Table 1. Selected properties of RbLiSe (P4/nmm). ML-estimated out-of-plane lattice constant: 1.004 nm
Table 1. Selected properties of Ho<sub>4</sub>S<sub>2.2</sub>Se<sub>0.8</sub>O<sub>4</sub> (Amm2). ML-estimated band gap: 3.1 electron volts